Q: What does ML-HSE06 give for KHgGaSe3 [P-1, no. 2]?
A: The predicted band gap is 2.1 eV.